ML estimates for possibly hypothetical materials (not calculations)

At the ML-r²SCAN+rVV10 with HSE06 band edges level, a cubic CaF2 (110)/cubic C (100) junction, fit 3 shows a ΔEv (CaF2 relative to C) of -2.5 eV.

At the ML-r²SCAN+rVV10 with HSE06 band edges level, a M'-GdTaO4 (010)/hexagonal MoSe2 (0001) junction (remark: 4f levels left out) shows a ΔEv (GdTaO4 relative to MoSe2) of -3.1 eV.

According to ML-r²SCAN+rVV10 with HSE06 band edges, an orthorhombic ScAlN2 (110) [wurtzite (10-10)]/rhombohedral RbNdS2 (10-14) junction (remark: 4f levels left out) has a ΔEv (ScAlN2 relative to RbNdS2) of 0.1 eV.

At the ML-r²SCAN+rVV10 with HSE06 band edges level, a rhombohedral CdCl2 (0001)/rhombohedral RbLuO2 (0001) junction shows a ΔEv (CdCl2 relative to RbLuO2) of -4.3 eV.

At the ML-r²SCAN+rVV10 with HSE06 band edges level, a monoclinic BiO2 (100)/tetragonal NiSi3P4 (100) junction shows a ΔEv (BiO2 relative to NiSi3P4) of -1.1 eV.

According to ML-r²SCAN+rVV10 with HSE06 band edges, a cubic K2O (111)/hexagonal MoS2 (0001) junction has a ΔEv (K2O relative to MoS2) of 0.4 eV.

At the ML-r²SCAN+rVV10 with HSE06 band edges level, a monoclinic Y2Si2O7 (010)/cubic BaO (100) junction shows a ΔEv (Y2Si2O7 relative to BaO) of -1.5 eV.

According to ML-r²SCAN+rVV10 with HSE06 band edges, a monoclinic Cu2SiS3 (010)/zinc-blende ZnTe (100) junction, fit 2 has a ΔEv (Cu2SiS3 relative to ZnTe) of -0.4 eV.

At the ML-r²SCAN+rVV10 with HSE06 band edges level, a half-Heusler VFeSb (110)/rhombohedral LaAlO3 (10-14) junction shows a ΔEv (VFeSb relative to LaAlO3) of 3.4 eV.

According to ML-r²SCAN+rVV10 with HSE06 band edges, P-3m1 SnS2(0001) on F-43m CdTe(110) has a ΔEv (SnS2 relative to CdTe) of -1.7 eV.

At the ML-r²SCAN+rVV10 with HSE06 band edges level, C2/c CaAl4O7(100) on C2/c ZnSiO3(110) shows a ΔEv (CaAl4O7 relative to ZnSiO3) of 0.7 eV.

According to ML-r²SCAN+rVV10 with HSE06 band edges, a tetragonal InGaAs2 (100) [zincblende (110)]/trigonal CaZn2As2 (10-11) junction has a ΔEv (InGaAs2 relative to CaZn2As2) of -0.4 eV.

At the ML-r²SCAN+rVV10 with HSE06 band edges level, a monoclinic MgWO4 (11-1)/C-type Lu2O3 (110) junction shows a ΔEv (MgWO4 relative to Lu2O3) of -0.8 eV.

At the ML-r²SCAN+rVV10 with HSE06 band edges level, an orthorhombic LaScO3 (001)/cubic CoCr2O4 (100) junction shows a ΔEv (LaScO3 relative to CoCr2O4) of -1.3 eV.

According to ML-r²SCAN+rVV10 with HSE06 band edges, Fddd RuAl2(001) on C2/m BiS2(10-1) has a ΔEv (RuAl2 relative to BiS2) of 1.1 eV.

According to ML-r²SCAN+rVV10 with HSE06 band edges, a rhombohedral B6As (10-11)/cubic Ar (111) junction has a ΔEv (B6As relative to Ar) of 3.9 eV.